- Hf3P4 [I-43d]: ML-r2SCAN estimated band gap 0.00 eV
- glassy tin indium germanium oxide (In/(Sn+In+Ge) = 0.24, Ge/(Sn+In+Ge) = 0.16): ML-r2SCAN+rVV10 (remark: a learned potential made the glass) formation energy -1.74 eV/atom
- orthorhombic SrGd2O4(100)/D0a Cu3Al(001) stack: ML-r2SCAN+rVV10 (remark: this method failed a lab check) work of separation 1.16 J/m²
- monoclinic ReWSe2Cl15 [No. 5]: ML-HSE06 estimated band gap 1.29 eV